Surrogate-model predictions

zinc-blende GaP, N(i) carrying total charge +1 by surrogate r2SCAN → migration barrier 1.43 eV
quartz-type GeO2, Y on Ge's site next to interstitial Na by ML-estimated HSE06 (remark: shallow levels aren't counted) → 0/-2 ionization level above the VBM 5.45 eV
SiC (P63mc), Cl_C + V_C complex carrying total charge +3, 4H by ML-predicted r2SCAN → migration enthalpy 4.29 eV
molybdenite (MoS2) (P63/mmc), Cl in place of one S atom next to S at a Mo site by ML-predicted HSE06 (remark: shallow levels aren't counted) → transition level above valence band (0/-1) 0.79 eV